At the ML-r2SCAN shifted to the HSE06 gap level, monoclinic ordered RuSe0.5S1.5 [P2_1] shows a birefringence (λ = 589 nm) of 0.3.

According to ML-r2SCAN shifted to the HSE06 gap + spin-orbit coupling, monoclinic Fr2IF [C2/m] has a birefringence (λ = 589 nm) of 0.03.

At the ML-r2SCAN+rVV10 shifted to the HSE06 gap level, monoclinic In(TeO3)F [P2_1/c] shows a birefringence (λ = 589 nm) of 0.13.

According to ML-r2SCAN+rVV10 shifted to the HSE06 gap, monoclinic C14I8Br2N4 [P2_1/c] has a birefringence (λ = 589 nm) of 0.6.

At the ML-r2SCAN+rVV10 shifted to the HSE06 gap level, Na2ThBr8 [C2/m] shows a birefringence (λ = 589 nm) of 0.5.

At the ML-r2SCAN+rVV10 shifted to the HSE06 gap level, monoclinic AlNiGe4Se8S2 [C2] shows a birefringence (λ = 589 nm) of 0.5.

According to ML-r2SCAN+rVV10 shifted to the HSE06 gap, triclinic TlGeSe3 [P-1] has a birefringence (λ = 589 nm) of 0.5.

At the ML-r2SCAN+rVV10 shifted to the HSE06 gap level, rhombohedral TaHN2 [R3m] shows a birefringence (λ = 589 nm) of 0.4.

According to ML-r2SCAN+rVV10 shifted to the HSE06 gap, In3GaS4 [Pm] has a birefringence (λ = 589 nm) of 0.4.

At the ML-r2SCAN+U+rVV10 shifted to the HSE06 gap level, NaHf3Os3Cl13 [P-1] shows a birefringence (λ = 589 nm) of 0.3.

According to ML-r2SCAN+rVV10 shifted to the HSE06 gap, monoclinic Tl2InPaO4 [P2/m] has a birefringence (λ = 589 nm) of 0.7.

At the ML-r2SCAN+rVV10 shifted to the HSE06 gap level, monoclinic Th4H10Cl4O2W [Cc] shows a birefringence (λ = 589 nm) of 0.5.

According to ML-r2SCAN+rVV10 shifted to the HSE06 gap, monoclinic (NO2)BF4 [P2_1/c] has a birefringence (λ = 589 nm) of 0.11.

At the ML-r2SCAN+rVV10 shifted to the HSE06 gap level, monoclinic C12H10Cl2HgN4O2 [P2/c] shows a birefringence (λ = 589 nm) of 0.4.

According to ML-r2SCAN shifted to the HSE06 gap, MnSbO2F [P21/m] has a birefringence (λ = 589 nm) of 0.16.

At the ML-r2SCAN shifted to the HSE06 gap level, trigonal KAsPa2O8 [P-3] shows a birefringence (λ = 589 nm) of 0.09.

According to ML-r2SCAN+U shifted to the HSE06 gap, monoclinic KMo3O6(VO4)2 [P2_1/m] has a birefringence (λ = 589 nm) of 0.20.

At the ML-r2SCAN+rVV10 shifted to the HSE06 gap level, hexagonal RbBaBi [P6_3/mmc] shows a birefringence (λ = 589 nm) of 0.3.

According to ML-r2SCAN+rVV10 shifted to the HSE06 gap, monoclinic O6Br4N2Se [P2_1/c] has a birefringence (λ = 589 nm) of 0.3.

At the ML-r2SCAN+rVV10 shifted to the HSE06 gap level, monoclinic Rb2Sc2NpS6 [C2/m] shows a birefringence (λ = 589 nm) of 0.22.

At the ML-r2SCAN+rVV10 shifted to the HSE06 gap level, triclinic H32IrC24Br6N4 [P-1] shows a birefringence (λ = 589 nm) of 0.3.

According to ML-r2SCAN+rVV10 shifted to the HSE06 gap, monoclinic In3GaH4S8 [C2/c] has a birefringence (λ = 589 nm) of 0.09.

According to ML-r2SCAN shifted to the HSE06 gap, triclinic Ba24Ta8O43 [P1] has a birefringence (λ = 589 nm) of 0.08.

At the ML-r2SCAN shifted to the HSE06 gap level, orthorhombic BaV2O6 [Pnma] shows a birefringence (λ = 589 nm) of 0.14.

According to ML-r2SCAN+rVV10 shifted to the HSE06 gap, monoclinic Sr10H16ClNO4 [P2_1/m] has a birefringence (λ = 589 nm) of 0.012.

According to ML-r2SCAN shifted to the HSE06 gap + spin-orbit coupling, orthorhombic RbScSe3I12 [Pnma] has a birefringence (λ = 589 nm) of 0.9.

At the ML-r2SCAN shifted to the HSE06 gap level, monoclinic CsK3Bi2O5 [Cm] shows a birefringence (λ = 589 nm) of 0.09.

At the ML-r2SCAN shifted to the HSE06 gap level, monoclinic Cu2HgGeTeS3 [Cm] shows a birefringence (λ = 589 nm) of 0.3.

At the ML-r2SCAN+rVV10 shifted to the HSE06 gap level, tetragonal K2AuCl7 [I4/mmm] shows a birefringence (λ = 589 nm) of 0.21.

According to ML-r2SCAN+rVV10 shifted to the HSE06 gap, orthorhombic CsAg2Cl3 [Immm] has a birefringence (λ = 589 nm) of 0.04.

According to ML-r2SCAN shifted to the HSE06 gap, rhombohedral Ba6MgZr(BO3)6 [R-3] has a birefringence (λ = 589 nm) of 0.016.

According to ML-r2SCAN shifted to the HSE06 gap, Sr3Ti2O7 [Fmm2] has a birefringence (λ = 589 nm) of 0.04.